All results below come from a machine-learned surrogate that estimates what the named method would give; none is a calculation or measurement. Some random noise has been added.

Property: bulk-to-interface segregation energy; system: the Sc_i defect in the interfacial region of Ag/SiGe(001) (remark: an idealized interface); ML-estimated r2SCAN value: about -2.1 eV.
The short answer is that the ML-estimated r2SCAN minimum segregation energy (interface minus semiconductor interior, at the most favourable site) for N on the Si sublattice where Sb meets Si(110) (remark: an idealized interface) is about -1.3 eV.
Note that the ML-estimated r2SCAN relaxed work of separation (cost per unit area of detaching the film, with the impurity on the more favourable face) for the Rh(111)/WO3(010) (monoclinic tungsten trioxide structure) junction incorporating 5.4 atoms of Zr per square nanometre (remark: not checked against measurements) is 2.2 J/m2.
The ML-estimated r2SCAN+rVV10 number for the relaxed separation work of an overlayer of Tl(0001) on PtCoO2(11-20) (delafossite structure) with O at a dose of 1.3e15 cm^-2 at the buried interface (remark: this method has passed no lab check, and failed one on pairs that react) is about 1.32 J/m2.
For O on the S sublattice and Sb substituting for Mo side by side in monolayer MoS2 (remark: all defects neutral), the pair binding energy at the ML-estimated HSE06 level of theory is 0.5 eV.
ML-estimated HSE06 predicts the neutral-pair binding energy for substitutional Hf and Nb occupying one Ge site side by side in Ge to be 1.89 eV.
For the B-on-Ge substitution at the interface between Na (bcc) and Ge(110) (remark: an idealized interface), the interfacial dopant segregation energy at the ML-estimated r2SCAN level of theory is about -0.3 eV.
Q: What is the ML-estimated HSE06 neutral binding energy (referenced to the two isolated neutral defects, positive if pairing is favoured) for the first-neighbour pair formed by one Mg atom in place of a host Hf atom and an empty Hf lattice site in hafnon, HfSiO4? A: 0.83 eV.
Entry for an interface between Pt and Si(111) containing the H interstitial (remark: an idealized interface): ML-estimated r2SCAN segregation energy (best interface site versus semiconductor bulk, negative values favour pile-up) = -1.5 eV.
What does ML-estimated r2SCAN give for the work of separation after relaxation of Ru(0001) on Ni2B(101) (CuAl2 structure) with 4.7e14 atoms/cm² of H where the two meet (remark: not checked against measurements)? 3.3 J/m².
The ML-estimated r2SCAN number for the interface segregation energy of one Cr atom in an interstitial position at the interface of Zr5Si3 (Mn5Si3 type) on Si(111) (remark: an idealized interface) is about -3.4 eV.
For TiAl(101) deposited over 11.7 C atoms per square nanometre on TaB(111) (CrB structure) (remark: this method has passed no lab check, and failed one on pairs that react), the work of separation expected from ML-estimated r2SCAN+rVV10 is 4.30 J/m2.
With ML-estimated r2SCAN+rVV10, the work of separation (relaxed, with the impurity staying on whichever surface gives the lower energy) for the Pd(001)-on-tetragonal zirconia-type ZrO2(101) interface carrying B at a coverage of 1 ML (remark: this method failed a lab check: a work of adhesion's change between two substrates) is 1.5 J/m2.
For the neutral-state binding energy for a vacancy on the Si sublattice in the first coordination shell of the Cu interstitial in Si (Fd-3m), the ML-estimated HSE06 value is 3.5 eV.
When a vacancy on the Hf sublattice as a nearest neighbour of a single Au atom replacing Hf in Hf0.5Zr0.5O2 in hafnia's polar orthorhombic form, with Hf and Zr in alternate (001) planes is treated with ML-estimated HSE06, the pair dissociation energy (energy needed to split the neutral pair into isolated neutral defects) is 1.4 eV.
